Machine-learning estimates, not calculations

formula, symmetry, system, method, remark, result
hafnon (HfSiO4), -, B on Si's site next to Mn on Hf's site, ML-predicted HSE06, -, fixed-charge binding energy (q = -2) -0.15 eV
bixbyite Sc2O3, -, nearest-neighbour pair of one N atom in place of a host O atom and substitutional Ca on the Sc site, ML-predicted HSE06, shallow levels aren't counted, 0/-1 level below the conduction band minimum 3.38 eV
ZrO2, -, "Au in interstitial configuration, q = +1, monoclinic", surrogate r2SCAN, -, kinetic barrier to long-range diffusion 2.32 eV
α-Al2O3, R-3c, C on O's site next to Sn on Al's site, ML-HSE06, shallow levels aren't counted, +1/0 thermodynamic level (from VBM) 2.84 eV
zinc-blende SiGe, F-43m, "Sn_Ge-V_Ge pair, an ordered alloy", estimated HSE06, -, complex binding energy for total charge -2 0.53 eV
monoclinic HfO2, -, B atom occupying a Hf site next to a Li interstitial, surrogate HSE06, shallow levels aren't counted, +1/0 level below the conduction band minimum 4.91 eV
quartz (SiO2), P3221, single Y atom replacing Si as a nearest neighbour of the Si vacancy, ML-estimated HSE06, -, association energy for Y_Si(+1) + v_Si(0) → Y_Si–v_Si(+1) 4.04 eV
zinc-blende BN, -, Se on N's site next to interstitial Cl, surrogate HSE06, shallow levels aren't counted, position of the +2/+1 level above the VBM 2.67 eV
diamond cubic Si, Fd-3m, Cl_Si substitutional defect as a nearest neighbour of Pt substituting for Si, ML-HSE06, shallow levels aren't counted, +1/0 thermodynamic level (from VBM) 0.84 eV
rutile GeO2, P42/mnm, first-neighbour pair formed by one Cu atom in an interstitial position and Sc substituting for Ge, estimated HSE06, shallow levels aren't counted, E_C − ε(+2/+1) 3.29 eV
wurtzite AlN, P63mc, nearest-neighbor pair of Te on the N site and a Ge atom occupying an Al site, ML-predicted HSE06, shallow levels aren't counted, thermodynamic charge transition level (-1/-2) from the valence band 5.52 eV
CdTe, -, "Hf(i) in the +1 charge state, zinc-blende", estimated HSE06, -, migration barrier 1.22 eV
C, Fd-3m, "migration of interstitial Zn, diamond-cubic, charge +2", ML-estimated r2SCAN, -, long-range migration barrier 1.31 eV
fcc Pt, -, Zr on the Pt site paired with a Pt vacancy, ML-predicted r2SCAN, -, migration barrier 1.57 eV
zinc-blende GaP, -, Pt atom at an interstitial site in the +1 charge state, ML-predicted r2SCAN, -, migration barrier 0.53 eV
HfZrO4, Pc, "substitutional Y on the Hf site as a nearest neighbour of Ag on the Hf sublattice, an ordered alloy", surrogate HSE06, shallow levels aren't counted, -1/-2 thermodynamic level (from VBM) 1.17 eV
zinc-blende InP, -, As on In's site next to Cd on In's site, surrogate HSE06, -, binding energy of the neutral pair 1.28 eV
Si2N2O, Cmc21, Nb on Si's site next to P on Si's site, estimated HSE06, -, "complex binding energy, Nb_Si(+1) + P_Si(+1) → Nb_Si–P_Si(+2) -0.4 eV"
periclase (MgO), -, nearest-neighbour pair of K at a site normally held by Mg and Ga on the Mg sublattice, estimated HSE06, -, energy gain upon Ga_Mg(-1) + K_Mg(-1) → Ga_Mg–K_Mg(-2) -0.22 eV
4H-SiC, -, 1NN complex of an interstitial Cr atom with B on the C sublattice, ML-estimated HSE06, -, energy gain upon B_C(-1) + Cr_i(+1) → B_C–Cr_i(0) 1.11 eV
bixbyite In2O3, -, nearest-neighbour configuration of the Ti-on-In substitution and an interstitial Cr atom, ML-estimated HSE06, -, binding energy of the complex formed via Ti_In(+1) + Cr_i(0) → Ti_In–Cr_i(+1) 0.29 eV
bulk 2H-MoS2, -, F atom occupying a S site paired with Mg in place of one Mo atom, surrogate HSE06, shallow levels aren't counted, transition level below conduction band (-1/-2) 0.65 eV
C-type Y2O3, -, Mg-on-Y substitution immediately neighbouring O at an interstitial site, ML-predicted HSE06, -, pair binding energy at total charge 0 0.89 eV
InGaZnO4, P2/m, "Si on the Ga site paired with the Ga vacancy, an ordered alloy", estimated HSE06, -, complex binding energy for total charge -2 1.39 eV